compound  space group  functional  σ_abs/V for a small spherical nanoparticle in water at λ = 400–700 nm [μm²/μm³]
ordered ZrAs1.2P0.8Au  R-3  ML-r2SCAN meta-GGA  12.2